Estimated by a model fitted to DFT

Pnma HfSi(001) grown on F-43m ZnS(111)B by estimated r²SCAN+rVV10 (remark: this method failed a lab check: work of separation) -> W_sep 1.6 J/m^2
P6/mmm NdGa2(0001) grown on P-3m1 PdTe2(0001) by estimated r²SCAN+rVV10 -> W_sep 2.6 J/m^2
Pmc21 ScAlN2(100) [wurtzite (11-20)] on P-3m1 TiS2(0001) by estimated r²SCAN+rVV10 -> W_sep 1 J/m^2
I4/mcm W5Si3(110) grown on F-43m CdS(110) by estimated r²SCAN+rVV10 (remark: this method failed a lab check: work of separation) -> W_sep 2 J/m^2
P63/mmc Cd(0001) grown on Pmc21 ScAlN2(100) [wurtzite (11-20)] by estimated r²SCAN+rVV10 (remark: this method failed a lab check: work of separation) -> W_sep 1.2 J/m^2
Au(111) bonded to LiGaO2(010) by estimated r²SCAN+rVV10 (remark: this method failed a lab check: a work of adhesion's change between two substrates) -> W_sep 0.9 J/m^2
Cmcm Sr3Sn2O7(100) grown on I-4 Cu2ZnSnSe4(100) by estimated r²SCAN+rVV10 -> W_sep 0.4 J/m^2
Pm-3m TiRe(110) grown on Pm-3m LaPb3(110) by estimated r²SCAN+rVV10 -> W_sep 2.5 J/m^2
Fm-3m YSb(100) on I-42d CuPN2(101) by estimated r²SCAN+rVV10 (remark: this method failed a lab check: work of separation) -> W_sep 2.3 J/m^2
Fm-3m Cu(100) grown on P-3m1 Sm2O2S(01-11) by estimated r²SCAN+rVV10 (remark: this method failed a lab check: work of separation) -> W_sep 1.1 J/m^2
Fm-3m Ac(111) grown on Pbcn Mo2C(010) by estimated r²SCAN+rVV10 -> W_sep 3.4 J/m^2
R-3m MoB2(10-11) on Pm-3n V3Sn(100) by estimated r²SCAN+rVV10 -> W_sep 4.5 J/m^2
Fm-3m Pt(100) on Im-3m Ta(110) by estimated r²SCAN+rVV10 -> W_sep 6.8 J/m^2
Cmcm YSi(001) grown on I4/mmm HfH2(101) by estimated r²SCAN+rVV10 -> W_sep 1.7 J/m^2
P63/mmc ZrNi3(0001) grown on P-31c Ti3O(0001) by estimated r²SCAN+rVV10 -> W_sep 4.6 J/m^2
Pm-3n Nb3Sn(110) grown on F-43m ScNiBi(110) by estimated r²SCAN+rVV10 (remark: this method failed a lab check: work of separation) -> W_sep 2.9 J/m^2
Im-3m Mo(110) grown on I4/mmm Ca4P2O(001) by estimated r²SCAN+rVV10 (remark: this method failed a lab check: work of separation) -> W_sep 1.6 J/m^2
Fm-3m ThP(100) on Pm-3m SrZrO3(100) by estimated r²SCAN+rVV10 (remark: this method failed a lab check: work of separation) -> W_sep 2 J/m^2
Fm-3m LaMg3(110) grown on Fm-3m Ir2P(110) by estimated r²SCAN+rVV10 -> W_sep 3.5 J/m^2
P21/m ZrTe3(001) grown on I41/amd YSi2(101) by estimated r²SCAN+rVV10 -> W_sep 1 J/m^2
P63/mmc Zr(0001) grown on Fm-3m VH2(111) by estimated r²SCAN+rVV10 -> W_sep 3.2 J/m^2
Cmcm TiSi2(021) on I41/a CaWO4(112) by estimated r²SCAN+rVV10 (remark: this method failed a lab check: work of separation) -> W_sep 0.7 J/m^2
Pm-3m TbHg(100) grown on R-3m NaInSe2(11-20) by estimated r²SCAN+rVV10 (remark: this method failed a lab check: work of separation) -> W_sep 2.2 J/m^2
Cu(001) bonded to LiYF4(101) by estimated r²SCAN+rVV10 (remark: this method failed a lab check: a work of adhesion's change between two substrates) -> W_sep 0.5 J/m^2
C2/m TaSb2(001) on Fm-3m Ac(111) by estimated r²SCAN+rVV10 -> W_sep 2.2 J/m^2
Fm-3m Ca(100) grown on I4/mcm CsN3(110) by estimated r²SCAN+rVV10 (remark: this method failed a lab check: work of separation) -> W_sep 0.2 J/m^2
Pmn21 Cu2MgSiSe4(010) grown on Fm-3m HgF2(111) by estimated r²SCAN+rVV10 -> W_sep 1 J/m^2
Cmcm NiB(010) grown on Fm-3m ThP(100) by estimated r²SCAN+rVV10 -> W_sep 2.2 J/m^2
Fm-3m ThSe(100) grown on P63/mmc Zr(0001) by estimated r²SCAN+rVV10 -> W_sep 2.1 J/m^2
F-43m SiGe(110) grown on P-4m2 Ga2AsP(112) [zincblende (110)] by estimated r²SCAN+rVV10 -> W_sep 2.5 J/m^2
Fm-3m Cu(111) grown on P4/mcc TaTe4(110) by estimated r²SCAN+rVV10 -> W_sep 1.1 J/m^2
Fm-3m Mg2Sn(111) grown on R-3 In6WO12(0001) by estimated r²SCAN+rVV10 -> W_sep 1.1 J/m^2